Rb3GdBr6 (C2)
functional: ML-r²SCAN+rVV10
energy distance to the next-lowest conduction band with the same spin orientation: 0.02 eV